Properties predicted by machine learning for possibly hypothetical materials.

[ML-DFT-r2SCAN] H6CO3N2 in C2/m: C44 = 8 GPa
[ML-DFT-r2SCAN] As4 Hf2 Ni2 Rh2 Zr1 in Pm: C44 = 71 GPa
[ML-DFT-r2SCAN] Co1 O4 Ru1 in P2/c: C44 = 104 GPa
[ML-r2SCAN+rVV10] Ba7 Se5 Ta1 in Cmcm: C44 = 14 GPa
[ML-DFT-r2SCAN] Ga1 Sc8 Zn1 Zr1 in C2/m: C44 = 43 GPa
[ML-r2SCAN+rVV10 and r2SCAN] Ho1 Mn1 P1 S1 in P21/m: C44 = 49 GPa
[ML-DFT-r2SCAN] Cl8 Li3 Pa1 in I4/mmm: C44 = 13 GPa
[ML-DFT-r2SCAN] Cu3Ga in Pm-3m: C44 = 84 GPa
[ML-DFT-r2SCAN] Ge1 Si2 Ta6 in P-62m: C44 = 126 GPa
[ML-DFT-r2SCAN] Pt3 Rh1 Ti2 W2 in P63/mmc: C44 = 92 GPa
[ML-DFT-r2SCAN] Ac1 O2 Sb1 Se1 in Cmcm: C44 = 35 GPa
[ML-DFT-r2SCAN] CaGaH5 in Pnma: C44 = 17 GPa
[ML-r2SCAN+rVV10] Ag1 Bi1 S3 Sn1 in I422: C44 = 13 GPa
[ML-r2SCAN+rVV10] MgSb4Te4 in R3m: C44 = 19 GPa
[ML-r2SCAN+rVV10] Cd1 Cl6 Na4 in P4/mbm: C44 = 15 GPa
[ML-DFT-r2SCAN] Al2 Ba1 Ca1 Ge2 in P-3m1: C44 = 35 GPa